Values estimated by a neural network for real and hypothetical materials (not first-principles results).

tetragonal BaNaBP2 [P4], temperature: 300
functional: ML-DFT-r2SCAN
mean lattice thermal conductivity with one isotope of each element at 300 K by the Boltzmann equation in r2SCAN: 1.03 W/(m K)

MoSi2(001) contact on TiO2(100) [P4_2/mnm]
functional: ML-r2SCAN+rVV10 with HSE06 band edges
remark: this method failed a lab check
electron barrier: 0.48 eV